Surrogate-model predictions

1. rutile SnO2, complex of H at an interstitial site and Ba substituting for Sn at nearest-neighbour separation: estimated HSE06 binding energy when E_F lies at the valence band's top 0.29 eV
2. wurtzite AlN, P at a site normally held by Al as a nearest neighbour of the Ni interstitial: ML-estimated HSE06 binding energy associated with P_Al(+2) + Ni_i(+1) → P_Al–Ni_i(+3) -1.14 eV
3. HfZrO4 (space group Pc), one As atom in place of a host O atom and Zr at a site normally held by Hf on neighbouring sites, an ordered alloy: surrogate HSE06 (remark: shallow levels aren't counted) transition level above valence band (+1/-1) 2.54 eV
4. theta-Al2O3, Ga on O's site next to I on O's site: ML-predicted HSE06 fixed-charge binding energy (q = +1) 0.91 eV
5. monoclinic HfO2, P at a site normally held by O next to substitutional Ti on the Hf site: ML-HSE06 binding energy (positive if they attract) (P_O(-1) + Ti_Hf(-1) → P_O–Ti_Hf(-2)) 0.15 eV
6. wurtzite GaN, Ti_Ga-Co_i complex: ML-estimated HSE06 binding energy of the neutral pair 0.44 eV
7. germanium, Mn_Ge bound to a nearest-neighbour Ge vacancy carrying total charge 0: estimated r2SCAN diffusion barrier 0.88 eV
8. wurtzite BeO, nearest-neighbor pair of a nickel atom at an interstitial site and fluorine replacing an oxygen atom: ML-HSE06 (remark: shallow levels aren't counted) E(+2/+1) − E_VBM 3.49 eV
9. cubic GaAs, As_Ga-Li_i pair: ML-predicted HSE06 energy released by the reaction As_Ga(0) + Li_i(+1) + 2 e⁻ → As_Ga–Li_i(-1) 0.37 eV
10. α-quartz SiO2, Sc on Si's site next to interstitial Li: ML-HSE06 charge-conserving binding energy for Sc_Si(0) + Li_i(+1) → Sc_Si–Li_i(+1) 0.57 eV
11. c-BN, B vacancy immediately neighbouring the Sb_B substitutional defect: surrogate HSE06 (remark: shallow levels aren't counted) -1/-2 charge-state transition energy above the VBM 5.34 eV
12. monoclinic ZrO2 (space group P21/c), Li on the Zr site next to interstitial Cu: surrogate HSE06 binding energy of the +1 complex 1.58 eV
13. silicon, gold at a silicon site paired with a N_i interstitial: ML-predicted HSE06 E_B (neutral) 1.46 eV
14. tetragonal GeO2, nearest-neighbor pair of interstitial Li and a Se_O substitution: ML-predicted HSE06 (remark: shallow levels aren't counted) (+3/+2) level measured from the valence band maximum 0.52 eV
15. wurtzite ZnO, complex of a Nb atom occupying a Zn site and a Nb_Zn substitution: ML-HSE06 binding energy (positive if they attract) (Nb_Zn(+2) + Nb_Zn(+3) → Nb_Zn–Nb_Zn(+5)) -2.1 eV
16. bixbyite In2O3, Y on In's site next to a vacancy of In: ML-predicted HSE06 binding energy (Fermi level at mid-gap) 0.33 eV
17. Si2N2O (space group Cmc21), Hf on Si's site next to Sc on Si's site: estimated HSE06 defect-pair binding energy for Hf_Si(0) + Sc_Si(+1) → Hf_Si–Sc_Si(+1) 0.56 eV
18. β-Si3N4 (space group P63/m), Hf on Si's site next to Na on Si's site: ML-predicted HSE06 pair binding energy for a Fermi level at the conduction band's bottom -1.43 eV
19. 4H-SiC (space group P63mc), Pd occupying one Si site immediately neighbouring one Al atom in place of a host Si atom: estimated HSE06 (remark: shallow levels aren't counted) location of ε(-1/-2) above the valence band edge 1.59 eV
20. diamond, interstitial Co with one Na atom in an interstitial position as its nearest neighbour: ML-predicted HSE06 (remark: shallow levels aren't counted) transition level above valence band (0/-1) 5.22 eV
21. zinc-blende ZnTe, Sn_Zn substitutional defect and P occupying one Te site side by side: ML-HSE06 (remark: shallow levels aren't counted) (+1/-1) level measured from the valence band maximum 1.3 eV
22. SiGe, ordered as zinc blende (the real alloy is random), nearest-neighbor pair of a magnesium atom occupying a germanium site and a silver atom occupying a germanium site: ML-HSE06 complex binding energy, Ag_Ge(0) + Mg_Ge(0) → Ag_Ge–Mg_Ge(0) 0.89 eV
23. fluorite CeO2, Na on the Ce sublattice as a nearest neighbour of substitutional Na on the Ce site: surrogate HSE06 (remark: shallow levels aren't counted) ε(-1/-2) measured down from the conduction band edge 2.5 eV
24. zinc-blende AlAs, complex of oxygen substituting for arsenic and a N_i interstitial: ML-predicted HSE06 binding energy (positive if they attract) (O_As(+1) + N_i(-1) → O_As–N_i(0)) 1.86 eV